Within ML-r²SCAN+rVV10, monoclinic AsBiCa2Ga [P2_1/m, monoclinic] is found to have a ρ0λ product of 33.7 ×10⁻¹⁶ Ω m².
Within ML-r²SCAN, orthorhombic Ir3Ni8Pd12Pt9 [Pmmm, orthorhombic] is found to have a ρ0λ product of 9.4 ×10⁻¹⁶ Ω m².
CeCo2Ge2 [I4/mmm] was studied in ML-r²SCAN, where its ρ0λ product equals 15.4 ×10⁻¹⁶ Ω m².
tetragonal AlGe4 [I4_1/a, tetragonal] was studied in ML-r²SCAN, where its ρ0λ product equals 24.9 ×10⁻¹⁶ Ω m².
Within ML-r²SCAN, hexagonal C2GaY [P6_3/mmc, hexagonal] is found to have a ρ0λ product of 19.1 ×10⁻¹⁶ Ω m².
orthorhombic Ge6NbTi2 [C222, orthorhombic] was studied in ML-r²SCAN, where its ρ0λ product equals 17.9 ×10⁻¹⁶ Ω m².
Mg5ScTi4Au7 [Pca21] was studied in ML-r²SCAN, where its ρ0λ product equals 25.4 ×10⁻¹⁶ Ω m².
orthorhombic Ca3Ga2La [Pmc2_1, orthorhombic] was studied in ML-r²SCAN, where its ρ0λ product equals 34.1 ×10⁻¹⁶ Ω m².
MgRuNiZn [Pmmm] was studied in ML-r²SCAN, where its ρ0λ product equals 11.1 ×10⁻¹⁶ Ω m².
PrNiPu4 [I4/mmm] was studied in ML-r²SCAN, where its ρ0λ product equals 32.5 ×10⁻¹⁶ Ω m².
Within ML-r²SCAN, cubic BaFe4Sm [F-43m, cubic] is found to have a ρ0λ product of 20.4 ×10⁻¹⁶ Ω m².
Within ML-r²SCAN+rVV10, tetragonal AsSeTh [P4/nmm, tetragonal] is found to have a ρ0λ product of 19.0 ×10⁻¹⁶ Ω m².